compound & symmetry & theory & electron band mass [m₀] \\
\hline
C₂₄H₁₆Cl₂Ga₂N₂O₂ & Cc & ML-r2SCAN+rVV10 & 7.0 \\
C₉Br₆O₂ & P1̄ & ML-r2SCAN+rVV10 & 3.9 \\
Ba₃Fe₂TeO₉ & P6₃mc & ML-r2SCAN+U & 5.5 \\
ScNiTeO₆ & P4₂nm & ML-r2SCAN+U & 4.7 \\
C₂₄H₂₀CaP₁₀O₆ & P1̄ & ML-r2SCAN+rVV10 & 6.6 \\
Ba₂MgMn₃Te₅O₂₀ & R3̄m & ML-r2SCAN+U & 0.52 \\
Sr₃Bi₂Te₂S₄ & R3̄m & ML-DFT (r2SCAN) & 0.270 \\
UTe₆Cl₆ & Pbcm & ML-r2SCAN+rVV10 & 8.1 \\